Estimated by a model fitted to DFT

When one Mn atom in place of a host B atom and a vacancy left by a missing N atom on neighbouring sites in BN (space group F-43m) is calculated with ML-HSE06, the binding energy (positive if they attract) (Mn_B(-1) + v_N(-1) → Mn_B–v_N(-2)) is 3.85 eV.

We ran ML-estimated HSE06 on a K_C substitution next to Sn replacing a C atom in C (space group Fd-3m) and found that its binding energy (positive if they attract) (K_C(-3) + Sn_C(0) → K_C–Sn_C(-3)) is 0.82 eV.

We ran ML-predicted HSE06 on the 1NN complex of one Zr atom in place of a host Al atom with Fe at a site normally held by Al in α-Al2O3 (space group R-3c) and found that its binding energy at E_F = the valence band's top is -0.75 eV.

When B on Hf's site next to interstitial vanadium (V, which isn't a vacancy) in monoclinic HfO2 (space group P21/c) is calculated with ML-predicted HSE06, the binding energy (positive if they attract) (B_Hf(0) + vanadium_i(+3) → B_Hf–vanadium_i(+3)) is 1.85 eV.

When a nearest-neighbor pair of an extra, interstitial Na atom and an Y atom occupying a Ca site in fluorite CaF2 is calculated with ML-estimated HSE06, the neutral complex dissociation energy is 1.46 eV.

We ran surrogate HSE06 on the 1NN complex of an extra Co atom between lattice sites with one Al atom in place of a host Zr atom in monoclinic ZrO2 and found that its binding energy associated with Al_Zr(-1) + Co_i(+3) → Al_Zr–Co_i(+2) is 1.68 eV.

We ran surrogate HSE06 on a single Li interstitial immediately neighbouring Mn occupying one Ga site in monoclinic Ga2O3 and found that its fixed-charge binding energy (q = +2) is -0.34 eV.

We ran ML-HSE06 on a nearest-neighbor pair of Ga on the La site and As replacing a La atom in hexagonal La2O3 and found that its binding energy associated with As_La(+2) + Ga_La(+1) → As_La–Ga_La(+3) is 0.32 eV.

We ran surrogate HSE06 on Cu on Si's site next to Sn on Si's site in α-quartz SiO2 and found that its binding energy (positive if they attract) (Cu_Si(-1) + Sn_Si(0) → Cu_Si–Sn_Si(-1)) is 0.54 eV.

We ran surrogate HSE06 on the In_Sr-La_Sr complex in tetragonal SrTiO3 and found that its binding energy (positive if they attract) (Fermi level at mid-gap) is -0.12 eV.

We ran ML-HSE06 on rhenium replacing a gallium atom beside substitutional aluminum on the zinc sublattice in InGaZnO4 (space group P2/m) (an ordered alloy) and found that its association energy for Al_Zn(+1) + Re_Ga(+1) → Al_Zn–Re_Ga(+2) is -0.3 eV.

We ran ML-estimated hybrid DFT (HSE06) on Te on Si's site next to interstitial vanadium (V, which isn't a vacancy) in diamond cubic Si (space group Fd-3m) and found that its E_bind (> 0 is attractive) for n-type limit, EF = Ec is 0.98 eV.

We ran ML-HSE06 on Ge in place of one Mo atom next to a Te_S substitution in bulk 2H-MoS2 and found that its stabilization energy of the pair in Ge_Mo(0) + Te_S(0) → Ge_Mo–Te_S(0) is 0.22 eV.

When the Mg_Zr substitutional defect with a vacancy on the Zr sublattice as its nearest neighbour in zircon-type ZrSiO4 is calculated with ML-HSE06, the energy gain upon Mg_Zr(-2) + v_Zr(0) → Mg_Zr–v_Zr(-2) is 0.47 eV.

We ran ML-DFT-HSE06 on the vanadium interstitial neighboring barium substituting for indium in zinc-blende indium(III) phosphide (space group F-43m) and found that its binding energy (positive if they attract) (Ba_In(-1) + vanadium_i(+3) → Ba_In–vanadium_i(+2)) is 1.27 eV.

We ran estimated HSE06 on a complex of a B_Si substitution and a Li_i interstitial in 4H-SiC (space group P63mc) and found that its complex binding energy with E_F at the valence band's top is 0.99 eV.

When a nearest-neighbor pair of interstitial sodium and an extra, interstitial cobalt atom in periclase (MgO) is calculated with ML-estimated HSE06, the association energy for Co_i(+1) + Na_i(+1) → Co_i–Na_i(+2) is -0.29 eV.

We ran surrogate HSE06 on a vacancy on the Al sublattice in the first coordination shell of a single Fe atom replacing Al in wurtzite AlN and found that its complex binding energy for total charge -3 is 0.36 eV.

We ran ML-estimated HSE06 on Ga on the Si sublattice and As at a site normally held by Hf on neighbouring sites in zircon-type HfSiO4 and found that its charge-conserving binding energy for As_Hf(+1) + Ga_Si(0) → As_Hf–Ga_Si(+1) is 0.61 eV.

When a B_Ge substitution next to Pd at a Si site in SiGe, ordered as zinc blende (the real alloy is random) is calculated with ML-predicted HSE06, the pair binding energy at total charge -1 is 0.12 eV.

When a complex of a sulfur atom occupying an oxygen site and substitutional titanium on the indium sublattice in bixbyite In2O3 is calculated with ML-predicted HSE06, the reaction energy gain for S_O(0) + Ti_In(+1) → S_O–Ti_In(+1) is 0.05 eV.

When the C_Zr-W_Hf pair in Hf0.5Zr0.5O2 in hafnia's polar orthorhombic form, with Hf and Zr in alternate (001) planes is calculated with estimated HSE06, the binding energy associated with C_Zr(0) + W_Hf(0) → C_Zr–W_Hf(0) is 0.6 eV.

We ran ML-predicted HSE06 on substitutional scandium on the germanium sublattice paired with substitutional scandium on the germanium sublattice in rutile GeO2 and found that its charge-conserving binding energy for Sc_Ge(0) + Sc_Ge(+1) → Sc_Ge–Sc_Ge(+1) is 1.1 eV.

When one Mg atom in place of a host Ga atom as a nearest neighbour of an extra N atom between lattice sites in zinc-blende GaSb is calculated with ML-predicted HSE06, the binding energy (positive if they attract) (Mg_Ga(-1) + N_i(-1) → Mg_Ga–N_i(-2)) is -0.03 eV.